Surrogate-model predictions for known or invented materials:

TlAgAl2Br8 (R-3) by ML-r²SCAN+rVV10 shifted to the HSE06 gap -> optical absorption edge at 10 μm⁻¹ (direct transitions only) 5.41 eV